Properties predicted by machine learning for possibly hypothetical materials.

Hf2N2S (P-3m1)
functional: ML-r2SCAN
static εr: 22.0

Ni₅O₂(VO₄)₂ (P1̄)
functional: ML-r²SCAN and HSE06
static εr: 9.7